Machine-learning estimates, not calculations

compound, method, remark, result
lithium(100) (Im-3m)/lutetium stannate (110) (Fd-3m), ML-predicted r²SCAN+rVV10, this method failed a lab check: work of separation, ideal work of separation (W_sep) 2.3 J m⁻²
Cu15Si4(100) (I-43d)/tantalum arsenide (001) (I41md), ML-predicted r²SCAN+rVV10, -, ideal work of separation (W_sep) 4 J m⁻²
holmium monosulfide (100) (Fm-3m)/copper antimony disulfide (001) (Pnma), ML-predicted r²SCAN+rVV10, this method failed a lab check: work of separation, ideal work of separation (W_sep) 1.3 J m⁻²
Ag(001) on RhSi(110) (FeSi structure), ML-predicted r²SCAN+rVV10, "this method has passed no lab check, and failed one on pairs that react", separation work 2.1 J m⁻²
P4/mcc NbTe4(100) on P21/c ZrO2(11-1), ML-predicted r²SCAN+rVV10, this method failed a lab check: work of separation, ideal work of separation (W_sep) 0.4 J m⁻²
cesium tellurium bromide (100) (Fm-3m)/neodymium oxychloride (001) (P4/nmm), ML-predicted r²SCAN+rVV10, -, ideal work of separation (W_sep) 0.2 J m⁻²
RbNdSe2(0001) (R-3m)/CaMg2As2(0001) (P-3m1), ML-predicted r²SCAN+rVV10, -, ideal work of separation (W_sep) 0.3 J m⁻²
Mg4Nb2O9(0001) (P-3c1)/magnesium telluride (10-10) (P63mc), ML-predicted r²SCAN+rVV10, -, ideal work of separation (W_sep) 0.8 J m⁻²
I4/mmm TiGa3(001) on I4/mmm Sr2ZnN2(110), ML-predicted r²SCAN+rVV10, this method failed a lab check: work of separation, ideal work of separation (W_sep) 2 J m⁻²
yttrium orthoaluminate (001)–rhodium(001) interface, ML-predicted r²SCAN+rVV10, this method failed a lab check: a work of adhesion's change between two substrates, separation work 1.8 J m⁻²
sodium tantalate (120)–cerium(111) interface, ML-predicted r²SCAN+rVV10, this method failed a lab check: a work of adhesion's change between two substrates, separation work 1.9 J m⁻²
osmium diboride (110)–nickel(001) interface, ML-predicted r²SCAN+rVV10, "this method has passed no lab check, and failed one on pairs that react", separation work 4.3 J m⁻²
P6/mmm YB2(10-10) on P6/mmm YGa2(10-11), ML-predicted r²SCAN+rVV10, -, ideal work of separation (W_sep) 3.5 J m⁻²
Cmcm Fe3Al2Si4(010) on Pm-3m NiAl(110), ML-predicted r²SCAN+rVV10, -, ideal work of separation (W_sep) 2.7 J m⁻²
YCo5(0001) (P6/mmm)/MgPSe3(0001) (R-3), ML-predicted r²SCAN+rVV10, this method failed a lab check: work of separation, ideal work of separation (W_sep) 1.8 J m⁻²
molybdenum(100) (Im-3m)/diiron boride (211) (I4/mcm), ML-predicted r²SCAN+rVV10, -, ideal work of separation (W_sep) 4.7 J m⁻²
aluminum antimonide (111)B (F-43m)/silicon nitride (10-10) (P63/m), ML-predicted r²SCAN+rVV10, -, ideal work of separation (W_sep) 2 J m⁻²
Sc(0001) on WC-ended W2C(110) (ζ-Fe2N structure), ML-predicted r²SCAN+rVV10, "this method has passed no lab check, and failed one on pairs that react", separation work 4.4 J m⁻²
LaRh(001) (Cmcm)/bismuth selenide (0001) (R-3m), ML-predicted r²SCAN+rVV10, this method failed a lab check: work of separation, ideal work of separation (W_sep) 1.7 J m⁻²
AuZn(110) (Pm-3m)/cobalt(10-11) (P63/mmc), ML-predicted r²SCAN+rVV10, -, ideal work of separation (W_sep) 3.3 J m⁻²
Im-3m Cs(110) on R-3m KLaS2(10-11), ML-predicted r²SCAN+rVV10, this method failed a lab check: work of separation, ideal work of separation (W_sep) 0.4 J m⁻²
Gd2BiO2(001) (I4/mmm)/trinickel phosphide (100) (I-4), ML-predicted r²SCAN+rVV10, -, ideal work of separation (W_sep) 2.8 J m⁻²
SrZn2P2(0001) (P-3m1)/yttrium fluorosulfide (0001) (P63/mmc), ML-predicted r²SCAN+rVV10, -, ideal work of separation (W_sep) 0.8 J m⁻²
platinum(110) (Fm-3m)/scandium oxide (110) (Ia-3), ML-predicted r²SCAN+rVV10, this method failed a lab check: work of separation, ideal work of separation (W_sep) 1.8 J m⁻²
molybdenum disilicide (001) (I4/mmm)/YZn(100) (Pm-3m), ML-predicted r²SCAN+rVV10, -, ideal work of separation (W_sep) 3.7 J m⁻²
thorium monophosphide (100) (Fm-3m)/NdZn(100) (Pm-3m), ML-predicted r²SCAN+rVV10, -, ideal work of separation (W_sep) 1.8 J m⁻²
zirconia(111) (Fm-3m)/copper gallium sulfide (110) (I-42d), ML-predicted r²SCAN+rVV10, -, ideal work of separation (W_sep) 0.9 J m⁻²
yttrium hexaboride (110) (Pm-3m)/potassium bromide (110) (Fm-3m), ML-predicted r²SCAN+rVV10, this method failed a lab check: work of separation, ideal work of separation (W_sep) 0.6 J m⁻²
LaMg2(110) (Fd-3m)/HfMo2(110) (Fd-3m), ML-predicted r²SCAN+rVV10, -, ideal work of separation (W_sep) 2.9 J m⁻²
yttrium monosilicide (010) (Cmcm)/erbium(0001) (P63/mmc), ML-predicted r²SCAN+rVV10, -, ideal work of separation (W_sep) 2 J m⁻²
technetium(10-10) (P63/mmc)/Pd3Te2(010) (Cmcm), ML-predicted r²SCAN+rVV10, -, ideal work of separation (W_sep) 3.1 J m⁻²
boron oxide (01−11)–aluminum(001) interface, ML-predicted r²SCAN+rVV10, this method failed a lab check: a work of adhesion's change between two substrates, separation work 0.2 J m⁻²